Estimates, from a fitted model

Columns: ML-estimated bulk modulus [gigapascals]; ML-estimated thermal conductivity k [W/m·K]; ML-estimated heat of formation [eV/atom]
Gd3Ta3Al6Ge7: 100 11.5 -0.54
SrDy₂In₂O₇ (space group I4/mmm): 150 2.20 -2.9
RbGa₂Cl₇: 11 0.78 -1.6
Mg₀.₂₁₅Cu₀.₂₂₈₆Fe₀.₅₃₃₄O: 150 6.4 -1.8
BaVBi5Te6Se5: 38 0.480 -0.50
SnWO₃: 51 4.44 -1.8
InNi3AgSe5: 64 2.66 -0.37
Ta₀.₇₅Ni₈.₂₅P₄ (space group I4/m): 200 8.0 -0.57
Li₂Nb₄O₁₁: 110 2.84 -2.8
PbRhO3: 170 3.81 -1.0
CdEr2Te4: 45 1.25 -1.2
SiGe₀.₇As₀.₃Se: 29 3.68 -0.34
chromium(I) fluoride: 64 6.0 -1.8
BeGeSb₂ (space group I4̄2d): 61 20.2 0.00
Er0.85Yb0.15: 33 6.1 -0.02
MgAgBr₃: 26 0.52 -1.3
Si₀.₉₇Al₀.₀₃O₁.₉₈₄H₀.₀₁₉ (space group P4₂/mnm): 310 48.8 -3.1
Sr4Tb3Rh2O17: 110 2.00 -2.5
Ti₀.₉₅Co₀.₀₅C₀.₉₈: 250 33.4 -0.9
Cs6Mn2Cu3O8: 36 1.24 -1.5
K₅TlO₄: 37 1.80 -1.3
GaMo (space group I4₁/amd): 190 21.6 -0.18
Rb₁₂YFe₄ (space group Im3̄): 6.4 4.81 0.18
Sc₃Si₅: 100 18.9 -0.66
NiH2SeO5: 54 3.06 -1.0
TeMo₂: 100 9.2 -0.09
Mg₀.₂₅Ga₂.₇₅O₄: 190 8.0 -2.3
KCeO2: 76 3.00 -3.0
GdPd2.88Ni0.12B0.35 (space group Pm-3m): 150 17.9 -0.78
Zr₂Co₂SiSn₂: 140 3.41 -0.66
Bi₂SeS₂: 43 1.02 -0.32
Bi₀.₂₇P₁.₇₃O₃: 26 2.32 -2.0